Estimated by a model fitted to DFT

[ML-hybrid DFT (HSE06)] zincblende CSi, pair made of substitutional zinc on the silicon site and substitutional sodium on the carbon site: binding energy Eb (Na_{C}[2+] + Zn_{Si}[-] → (Na_{C}–Zn_{Si})[+], energy cost of separating the pair) = 3.42 eV
[ML-predicted hybrid DFT (HSE06)] monoclinic HfO2 in P21/c, No. 14, pair made of a copper interstitial defect and substitutional aluminum on the hafnium site: binding energy Eb (Fermi level in the middle of the gap, energy cost of separating the pair) = 1.09 eV